# Learned estimates of DFT results for materials that may not exist

Crystal; Space group; Case; Method; Remark; Result
RbSbO2; C2/c; -; ML-DFT (r2SCAN); -; electronic contribution to the dielectric constant from r2SCAN 3.40
Ta3Nb2Zn5O10; #12; -; ML-r2SCANh; -; predicted bandgap 0.00 eV
glassy Si0.54Al0.46O0.941N0.553; -; -; ML-r2SCAN with HSE06's shift; "a learned potential made the glass; this method failed a lab check"; predicted Eg (Tauc) 5.30 eV
glassy (SiO2)0.494(Ta2O5)0.205(MgO)0.301; -; -; ML-DFT (r2SCAN); a learned potential made the glass; formation energy E_f -2.94 eV per atom
glassy Si0.54Al0.46O0.742N0.685; -; -; ML-r2SCAN+rVV10; a learned potential made the glass; dens. 2.95 g/cm3
La4Ti8Cu3B3Te2; C2/m; -; ML-DFT (r2SCAN); -; room-temperature resistivity 160 μΩ-cm
Au2O(SeO3)2; #32; H interstitial (H(i)); ML-hybrid DFT (HSE06); further charges may be stable; ε(0/-) − Ev 2.56 eV
Ti; #194; single nickel impurity atom; ML-DFT (r2SCAN); -; enthalpy of dissolution of the solute from its elemental form 0.26 eV
ScBaInS4; #74; evaluated at temperature T = 300 K; ML-DFT (r2SCAN); -; kL (no isotope scattering) 2.56 W m⁻¹ K⁻¹
Na2Ge2S5; #63; -; ML-DFT (r2SCAN); -; bulk modulus 18.4 GPa
CoAg4P3F22; #14; -; ML-hybrid DFT (HSE06); -; predicted bandgap 1.56 eV
RbTlMn3Te4; #55; -; ML-DFT (r2SCAN); -; high-frequency relative permittivity 6.96
Nb4GeC2Bi; P-6m2; -; ML-DFT (r2SCAN); -; predicted bandgap 0.00 eV
LaIn8Al4; #139; -; ML-DFT (r2SCAN); -; predicted bandgap 0.00 eV
glassy Ta3Si84C6N7 (2.429 g/cc); -; -; ML-r2SCAN+rVV10; a learned potential made the glass; ΔEf 0.14 eV per atom
glassy (Y2O3)0.587(ZrO2)0.413; -; -; ML-r2SCAN+rVV10; a learned potential made the glass; ΔEf -3.77 eV per atom